Estimates, from a fitted model

Columns: ML-estimated lattice constant c [ångströms]; ML-estimated Debye temperature [K]; ML-estimated bulk modulus [GPa]
YF₇Sb₃ (R-3c, #167): 13.58 220 35.0
Cr₀.₈₉I₀.₁₁O₂ (P4₂/mnm, #136): 4.587 620 201
LiRhSe₂ (R-3m, #166): 13.61 270 62
Gd₃CoAl₃Ge₂ (P-62m, #189): 4.246 340 86
Zr₅GaC₃ (P6₃/mcm, #193): 9.71 500 158
La2TeS2 (P-3m1): 10.34 220 54
Lu₄Ti₃O₁₂ (R-3, #148): 13.16 460 186
AuRhS₂ (R-3m, #166): 19.85 240 110
TiFe₆Si₀.₉Ge₅.₁ (P6/mmm, #191): 8.25 470 165
Al₃Cu₅F₁₉ (I4/mcm, #140): 8.65 430 50
YAl2.66Si0.34 (P63/mmc): 5.97 460 83
LaSnAg (P-62m): 6.45 250 64
SrBF₅ (P4/n, #85): 6.12 340 42.1
CrMn₂CuS₆ (R3, #146): 13.89 330 67
Mn₅Si₀.₁₄P₀.₈₆B₂ (I4/mcm, #140): 11.30 580 172
Mg₂.₇Mn₀.₃As₂ (I4₁/acd, #142): 12.04 330 55
La5GaIr2 (I4/mcm): 10.65 150 55
CaPtI₆ (R-3, #148): 18.52 120 13.6
Mn(SMo)₂ (P4/mbm, #127): 6.44 320 115
Gd₀.₅₉Y₀.₄₁VO₄ (I4₁/amd, #141): 6.27 420 125
CsAgSe (P4/nmm, #129): 7.89 150 23.1
PrPIn5 (P4/mmm): 11.32 190 53
HfMgTiC (P63/mmc): 13.80 390 112
SrV₂Cu₂O₈ (I-42d, #122): 8.65 380 66